These calculated values have been blurred a little, so none is exact.

Our approximate HSE estimate of the pair binding energy (energy released on pairing) for N_{C} (q = +1) + P_{Si} (q = +1) + 2 e⁻ -> (N_{C}-P_{Si}) (q = 0) for a P–N defect pair (P_{Si}–N_{C}) in 4H-SiC is 1.43 eV.
In the case of a Sr–Lu defect pair (Sr_{Hf}–Lu_{Hf}) in monoclinic HfO2 (#14), the pair binding energy (energy released on pairing) for Lu_{Hf} (q = -1) + Sr_{Hf} (q = -2) -> (Lu_{Hf}-Sr_{Hf}) (q = -3) from approximate HSE is about 0.07 eV.
Approximate HSE | a Li–Ca defect pair (Li_{Al}–Ca_{Al}) in wurtzite AlN (#186) | pair binding energy (energy released on pairing) for Ca_{Al} (q = -1) + Li_{Al} (q = -2) -> (Ca_{Al}-Li_{Al}) (q = -3) | about -1.02 eV
The pair binding energy (energy released on pairing) for Fermi level at the host's own trapped hole's level that approximate HSE assigns to a Ta–Al defect pair (Ta_{Hf}–Al_{Hf}) in baddeleyite-type HfO2 (remark: the host may rearrange around Al_Hf–Ta_Hf(+2); the host may rearrange around Al_Hf(+1)) is 0.02 eV.
The approximate HSE number for the pair binding energy (energy released on pairing) for Fermi level at the conduction band minimum of a H–vacancy defect pair (H_{i}–v_{O}) in periclase (MgO) (remark: the atom fills the vacancy) is about 0.5 eV.
The approximate HSE number for the pair binding energy (energy released on pairing) for v_{Ga} (q = -2) + H_{i} (q = +1) -> (v_{Ga}-H_{i}) (q = -1) of a vacancy of Ga next to interstitial H in zinc-blende GaAs (F-43m) (remark: v_Ga–H_i can rearrange into a lower defect; v_Ga can rearrange into a lower defect) is 1.83 eV.
